The following values are all machine-learning estimates of the named functional's results, rather than calculations or measurements. Some random noise has been added.

The estimated HSE06 result for the complex binding energy (sum of the two neutral formation energies minus that of the neutral pair) of one Ta atom in place of a host Ge atom and the Bi-on-Ge substitution on neighbouring sites in Ge (Fd-3m) is 0.7 eV.
With exchange and correlation described by estimated r2SCAN, the dopant segregation energy (best interface site relative to the semiconductor interior, negative if the interface is preferred) for C occupying one Si site at the buried interface of amorphous HfSiO4-covered Si(001) (remark: an idealized interface; a learned potential made the glass) is -0.6 eV.
Estimated association energy (energy released on pairing, with all species neutral) for the first-neighbour pair formed by Mg occupying one B site and a vacant N site in BN (F-43m) (estimated HSE06): 5.6 eV.
Checked the estimated r2SCAN+rVV10 film-substrate work of separation (including relaxation, with the impurity remaining on the surface where it is more stable) for Ag(111) in contact with MoSi2(001) (molybdenum disilicide structure) across an interface containing an amount of O equivalent to 0.54 ML (remark: this method has passed no lab check, and failed one on pairs that react) and got 0.6 J/m².
With the estimated r2SCAN functional, the interfacial segregation energy (energy at the preferred interface site, taking the semiconductor interior as zero) for an extra Ta atom between lattice sites at the ZrGe2/Si(001) interface (remark: an idealized interface) works out to -1.8 eV.
The estimated HSE06 number for the pair binding energy of the O-on-Ge substitution immediately neighbouring the Ni_i defect in Ge (Fd-3m) (remark: all defects neutral) is 1.5 eV.
Going by estimated r2SCAN, the relaxed interfacial work of separation for an overlayer of Ni(111) on α-silicon nitride-type Si3N4(0001) with 1.3e15 atoms/cm² of H at the buried interface (remark: not checked against measurements) should be 1.33 J/m².
We consider Ta at an interstitial site trapped by a dopant-vacancy complex of composition B4V in Si (Fd-3m), for which the estimated HSE06 sequential binding energy (energy with which the preformed neutral cluster holds one further neutral interstitial) is about 4.5 eV.
Estimated HSE06 predicts the neutral-pair binding energy for Al on the Sn sublattice directly beside W at a site normally held by Sn in litharge-type SnO to be 0.21 eV.
The estimated r2SCAN+rVV10 result for the interfacial work of separation of the Ru(0001)/SrO(110) (rock salt structure) stack with Si at a dose of 7.1e14 cm^-2 between the layers (remark: this method failed a lab check: a work of adhesion's change between two substrates) is 2.5 J/m2.
The estimated r2SCAN+rVV10 result for the film-substrate work of separation (including relaxation, with the impurity remaining on the surface where it is more stable) of PbWO4(101) (scheelite structure) covered first with 3.7e14 Al atoms per square centimetre and then with Cr(110) (remark: this method failed a lab check: a work of adhesion's change between two substrates) is about 1.9 J/m2.
The estimated r2SCAN prediction for the relaxed work of separation (cost per unit area of detaching the film, with the impurity on the more favourable face) of an interface holding Mn at 0.88 monolayer coverage between Sn(100) and TiSi(001) (FeB structure) (remark: not checked against measurements) is 2.83 J/m².
